A fitted model's guesses for possibly hypothetical materials:

[an ML model of a learned potential] amorphous Ga0.57Al0.43O1.5: ρ_mass = 3.76 g/cc
[an ML model of a learned potential] amorphous S0.63Sb0.21Si0.12Ge0.04: ρ_mass = 2.96 g/cc
[an ML model of a learned potential] amorphous Ge22Se78: ρ_mass = 3.93 g/cc
[an ML model of a learned potential] amorphous Sb84Ti16 oxynitride with 22% N: ρ_mass = 5.03 g/cc
[an ML model of a learned potential] amorphous Ge0.48Y0.42Ta0.1O1.84: ρ_mass = 4.80 g/cc
[an ML model of a learned potential] amorphous Si54Sc43Ti3 oxide: ρ_mass = 2.83 g/cc
[an ML model of a learned potential] amorphous yttrium silicon aluminum oxynitride (Si/(Y+Si+Al) = 0.42, Al/(Y+Si+Al) = 0.04, N/(N+O) = 0.23): ρ_mass = 4.20 g/cc
[an ML model of a learned potential] amorphous Se oxide: ρ_mass = 3.71 g/cc
[an ML model of a learned potential] amorphous Mg0.4Al0.38Si0.22O1.41: ρ_mass = 2.75 g/cc
[an ML model of a learned potential] amorphous S0.57As0.22Si0.16Sb0.05: ρ_mass = 2.51 g/cc
[an ML model of a learned potential] amorphous Te0.38As0.31Sb0.31: ρ_mass = 5.78 g/cc
[an ML model of a learned potential] amorphous Y52Si48 oxide: ρ_mass = 3.93 g/cc
[an ML model of a learned potential] amorphous Si0.7Sr0.17Ta0.13O1.9: ρ_mass = 3.34 g/cc
[an ML model of a learned potential] amorphous Mg65As35 oxide: ρ_mass = 3.45 g/cc
[an ML model of a learned potential] amorphous silicon lanthanum scandium oxynitride (La/(Si+La+Sc) = 0.18, Sc/(Si+La+Sc) = 0.1, N/(N+O) = 0.27): ρ_mass = 3.49 g/cc
[an ML model of a learned potential] amorphous As0.61S0.39: ρ_mass = 3.50 g/cc